Surrogate-model predictions

Calculations on a Ge–O defect pair (Ge_Si–O_C) in 3C-carborundum with estimated hybrid DFT (HSE06) yield a binding energy (positive if they attract) (Ge_Si(0) + O_C(+1) → Ge_Si–O_C(+1)) of 0.26 eV.

With ML-estimated hybrid DFT (HSE06), we obtain for a P–Cr defect pair (P_Si–Cr_i) in c-elemental silicon a binding energy (positive if they attract) (P_Si(+1) + Cr_i(0) + e⁻ → P_Si–Cr_i(0)) of 0.16 eV.